Output of a DFT surrogate for known or invented materials:

ML-DFT (r2SCAN) run on amorphous Sb74Sc26 oxide (remark: a learned potential made the glass) finished: formation energy per atom = -2.18 eV per atom
ML-hybrid DFT (HSE06) run on Re₂ZnSr₁₅Sb₆O₁₄ [P2₁/c, No. 14] finished: estimated bandgap = 1.24 eV